trigonal SrMg2GeS4 in P3_221, Ge-on-Mg antisite (GeMg), growth conditions most conducive to defect formation; ML-r2SCAN with HSE06 band edges (remark: further charges may be stable); formation energy for E_F in the middle of the band gap 0.60 eV
1T'-MoTe2 (001) on rhombohedral Bi2Se3 (0001); ML-r2SCAN+rVV10 with HSE06 band edges (remark: this method failed a lab check); φ_Bn -0.63 eV
NaCo5S8 in C2/m, (10-1) surface, from the bulk band edges; ML-r2SCAN meta-GGA; valence band maximum below the vacuum level 5.24 eV
tetragonal GeRh2Se2 in I4/mmm, neutral missing Rh atom (VRh), at the Rh-rich extreme; ML-r2SCAN+rVV10; formation enthalpy 1.11 eV
amorphous Mo74B26 at 2.021 g/cm³; ML-r2SCAN+rVV10 (remark: a learned potential made the glass); energy of formation from the elements 0.17 eV/atom
tetragonal RbCd2GaO4 in I-42m, (Rb_Cd + Cd_Rb) defect complex, charge: 0; ML-r2SCAN+rVV10; energy required to interchange two atoms on nearby lattice sites 1.91 eV
orthorhombic CaTiO3 in Cmcm, O self-interstitial (O_i); ML-r2SCAN with HSE06 band edges (remark: further charges may be stable); charge-state transition level (+/0) referenced to the VBM 0.99 eV
P21/m ZrSe3(001) on R-3c AlF3(10-14); ML-r2SCAN+rVV10 with HSE06 band edges; valence band step from AlF3 to ZrSe3 7.03 eV
Ga2AsP channel with an Al0.5Ti0.5O1.27N0.32 dielectric; ML-r2SCAN with hybrid band edges (remark: a learned potential made the glass; this method failed a lab check); conduction band step from Ga2AsP to Al0.5Ti0.5O1.27N0.32 0.41 eV
La22Ge5As43Se30 glass (at.%); ML-r2SCAN+rVV10 (remark: a learned potential made the glass); mass density 5.42 g/cm^3
cubic Cs2SeBr6 in Fm-3m; ML-HSE06 hybrid DFT; predicted energy gap 2.45 eV
β-(AlxGa1−x)2O3 (x = 0.75)/β-AlxIn1−xGaO3 (x = 0.75) interface, pseudomorphic on β-Ga2O3(010); an ML model of a dielectric-dependent hybrid + SOC (remark: this method failed a lab check); valence band step from β-Al0.75In0.25GaO3 to β-Al1.5Ga0.5O3 -0.14 eV
(11-1)-oriented monoclinic Sr3P14 surface in P2_1/c; an ML model of the study of adsorption in HSE06+D4 (starting from r2SCAN+rVV10's structures); adsorption energy of oxygen from HSE06 with the D4 dispersion correction 0.36 eV
tetragonal Sc4ZrRu5 in P4/mmm; ML-r2SCAN meta-GGA; electron-phonon resistivity at 300 K 6.6 μΩ-cm
Au4Ga3Sn in P4/mmm, (001) surface; an ML model of the study of adsorption in HSE06+D4 (starting from r2SCAN's structures); energy of adsorption of OH from the D4-corrected HSE06 hybrid functional 0.27 eV
tetragonal InGaTe3 in P-4m2, vanadium substitutional on Ga, growth conditions most conducive to defect formation; ML-r2SCAN+rVV10 with HSE06 band edges (remark: further charges may be stable); formation energy for E_F in the middle of the band gap 0.71 eV
CaCuGaGe2 in I-4m2, (112) surface; ML-r2SCAN meta-GGA; work function φ 4.16 eV
cubic ZrFe4Zn in F-43m; ML-r2SCAN meta-GGA; electron-phonon resistivity at 300 K 42.9 μΩ-cm
CoP4O12 in P21; ML-HSE06 hybrid DFT; predicted energy gap 1.63 eV
Al0.83Sr0.17O0.57N0.57 glass; ML-r2SCAN+rVV10 (remark: a learned potential made the glass); mass density 3.39 g/cm^3
monoclinic FeSnV2O8 in C2/m; ML-HSE06, on the structure from r2SCAN+U; ε_inf 4.16
rhombohedral RaReF6 in R3m; ML-HSE06 hybrid DFT; predicted energy gap 4.18 eV
Si12Se76O12 glass (at.%); ML-r2SCAN meta-GGA (remark: a learned potential made the glass); static dielectric constant 7.47
film of cubic TiIr3 (100) on orthorhombic SrRuO3 (010); ML-r2SCAN+rVV10 (remark: this method failed a lab check); work of separation per unit area 4.77 J m⁻²
tetragonal Sn in I4_1/amd, isolated Al solute atom; ML-r2SCAN meta-GGA; solution enthalpy referenced to the pure solute element 0.38 eV
interface between Zr3Nb and HfSiO4; ML-r2SCAN meta-GGA (remark: a learned potential made the glass; this method failed a lab check); effective metal work function 3.95 eV
(110)-oriented monoclinic Sr4P7 surface in P2; ML-RPBE; RPBE ΔE_ads(*N) 0.28 eV
(01-1)-oriented triclinic NaSm(C2O4)(SO3)·3H2O surface in P-1, from the bulk band edges; ML-r2SCAN+rVV10 (remark: 4f levels left out); valence band maximum below the vacuum level 6.99 eV
TaMoSe4 in Pmmn, (010) surface; ML-r2SCAN+rVV10; work function φ 5.51 eV
single-layer GeS in contact with Au (110); ML-r2SCAN+rVV10; unrelaxed separation energy per unit area 1.08 J m⁻²
monoclinic tungsten trioxide-type WO3 (001) with a Rh (111) overlayer; ML-r2SCAN+rVV10 with HSE06 band edges; φ_Bn 0.29 eV
(102)-oriented tetragonal LaSc4Au5 surface in P4/mmm; ML-r2SCAN meta-GGA; work function φ 3.40 eV